Compound & Theory & Remark & Interface separation energy [J/m^2] \\
\hline
Sn(100) on Ni2Si(210) (Co2Si structure) & ML-r2SCAN+rVV10 & this method failed a lab check & 1.99 \\
Na (110) on a Mo-terminated MoB2 (0001) substrate & ML-r2SCAN+rVV10 & this method failed a lab check & 1.46 \\
Be(0001) on N-ended TaN(10−12) (tungsten carbide structure) & ML-r2SCAN+rVV10 & this method failed a lab check & 2.20 \\
TiN(001) on IrO2(100) (rutile structure) & ML-r2SCAN+rVV10 & this method failed a lab check & 3.15 \\